formula	method	work of adhesion W_adh for rigid separation [J/m^2]
WS2 monolayer in contact with Cd(10-10)	ML-r2SCAN+rVV10	0.40
PdSe2 monolayer in contact with Mg(10-10)	ML-r2SCAN+rVV10	2.61
Bi2Te3 monolayer in contact with 1T-TaS2	ML-r2SCAN+rVV10	0.28
PtTe2 monolayer in contact with Hf(10-10)	ML-r2SCAN+rVV10	2.96
PtTe2 monolayer in contact with Pb(110)	ML-r2SCAN+rVV10	0.55
monolayer PtS2 on CoSi2(110)	ML-r2SCAN+rVV10	1.09
monolayer HfSe2 on Ti3C2Cl2	ML-r2SCAN+rVV10	0.24
HfS2 monolayer in contact with Ru(11-20)	ML-r2SCAN+rVV10	2.78
PtSe2 monolayer in contact with RuAl(110)	ML-r2SCAN+rVV10	1.81
h-BN monolayer in contact with NiTe2	ML-r2SCAN+rVV10	0.25
monolayer BiOBr on Ti2CCl2	ML-r2SCAN+rVV10	0.23
monolayer PdSe2 on NbN(100)	ML-r2SCAN+rVV10	2.61
Sb2Te3 monolayer in contact with Ru(0001)	ML-r2SCAN+rVV10	1.99
GeSe monolayer in contact with Pd(100)	ML-r2SCAN+rVV10	2.93
monolayer SnS on Tl(0001)	ML-r2SCAN+rVV10	0.49
α-In2Se3 monolayer (octahedral In down) in contact with Rh(110)	ML-r2SCAN+rVV10	2.68